compound & theory & remark & zero-frequency dielectric constant \\
\hline
amorphous Zr55Mo45 oxide & ML-r2SCAN & a learned potential made the glass & 18 \\
amorphous Mg43B43Al14 oxide & ML-r2SCAN & a learned potential made the glass & 7.1 \\
amorphous Sn48Ti37Ge15 oxide & ML-r2SCAN & a learned potential made the glass & 16 \\
amorphous silicon-nitrogen-hydrogen (49 at.% Si, 40 at.% N and 11 at.% H, density 2.270 g/cm³) & ML-r2SCAN & a learned potential made the glass & 9 \\
amorphous Pb0.58Si0.31Al0.11O1.37 & ML-r2SCAN & a learned potential made the glass & 14 \\
amorphous B37Ni26Ca21La16 oxide & ML-r2SCAN & a learned potential made the glass & 12 \\
amorphous Sn56In23Mo18Zr3 oxide & ML-r2SCAN & a learned potential made the glass & 15 \\
amorphous Mo66Ba34 oxynitride with 23% N & ML-r2SCAN & a learned potential made the glass & 14 \\
amorphous Ta53Nb47 oxide & ML-r2SCAN & a learned potential made the glass & 21 \\
amorphous In0.49S0.31Te0.2 & ML-r2SCAN & a learned potential made the glass & 22 \\
amorphous Se0.66Sc0.14Ge0.13As0.07 & ML-r2SCAN & a learned potential made the glass & 11 \\
amorphous silicon magnesium boron oxynitride (Si0.68Mg0.22B0.1O0.692N0.692) & ML-r2SCAN & a learned potential made the glass & 7.5 \\
amorphous In0.48Ga0.27Mg0.25O1.38 & ML-r2SCAN & a learned potential made the glass & 14 \\
amorphous Y54Cu27Al19 oxynitride with 40% N & ML-r2SCAN & a learned potential made the glass & 18 \\
amorphous P44Al35Bi21 oxynitride with 29% N & ML-r2SCAN & a learned potential made the glass & 10 \\
amorphous Ba88Mo12 oxide & ML-r2SCAN & a learned potential made the glass & 17 \\
amorphous S0.41Se0.33As0.26 & ML-r2SCAN & a learned potential made the glass & 8 \\
amorphous Ta0.42Nb0.33La0.16Ti0.09O2.29 & ML-r2SCAN & a learned potential made the glass & 21 \\
amorphous Y0.47Ta0.36Zr0.17O1.94 & ML-r2SCAN & a learned potential made the glass & 20 \\
amorphous S0.62As0.2Ti0.18 & ML-r2SCAN & a learned potential made the glass & 14 \\
amorphous Ge0.61Hf0.39Ox & ML-r2SCAN & a learned potential made the glass & 11 \\
amorphous In0.33Mg0.32Sn0.22Zn0.13O1.38 & ML-r2SCAN & a learned potential made the glass & 14 \\
amorphous Ta0.72H0.28 (density 2.229 g/cm³) & ML-r2SCAN & a learned potential made the glass & 17 \\
amorphous ZnInOx (Zn:In = 64:36) & ML-r2SCAN & a learned potential made the glass & 14 \\
amorphous strontium silicon yttrium tantalum oxynitride (Sr0.53Si0.2Y0.19Ta0.08O0.829N0.39) & ML-r2SCAN & a learned potential made the glass & 15 \\
amorphous Si0.67Ge0.27La0.06O1.97 & ML-r2SCAN & a learned potential made the glass & 5.2 \\
amorphous Ge90Pb10 oxide & ML-r2SCAN & a learned potential made the glass & 7.1 \\
amorphous Ge0.44Si0.3Bi0.26O1.87 & ML-r2SCAN & a learned potential made the glass & 9 \\
amorphous germanium lanthanum aluminum oxynitride (Ge0.81La0.15Al0.04O0.603N0.868) & ML-r2SCAN & a learned potential made the glass & 14 \\
amorphous Mg0.77Te0.23O1.23 & ML-r2SCAN & a learned potential made the glass & 12 \\
amorphous Al0.55Y0.36O0.09 (density 2.305 g/cm³) & ML-r2SCAN & a learned potential made the glass & 16 \\
amorphous W0.79Ge0.21O2.79 & ML-r2SCAN & a learned potential made the glass & 10 \\